Compound, Symmetry, System, Functional, Result
Rh3Pt2Co3, "P-1, no. 2", -, ML-HSE06, estimated energy gap 0.00 eV
Sc4ZnGaO, Cmcm, (010) surface, ML-PBEsol, surface energy per unit area 1.19 J m-2